Output of a DFT surrogate (not first-principles results):

Q: What does ML-DFT (r2SCAN) give for Ca2Mg2Sc5Sb4PdRh3 (P-4m2)?
A: The first (lowest) plasmon energy is 14.1 eV.

Task: estimate the ML-DFT (r2SCAN) result for Ba₂Co₄Ag₇Au₅ (#166).
Answer: first (lowest) plasmon energy 8.9 eV

Q: What does ML-DFT (r2SCAN) give for Ba₂Ti₇V₄Si₄Ge₃ (#1)?
A: The first (lowest) plasmon energy is 15.3 eV.

Q: What does ML-DFT (r2SCAN) give for In₅Ni₃ (#65)?
A: The first (lowest) plasmon energy is 12.5 eV.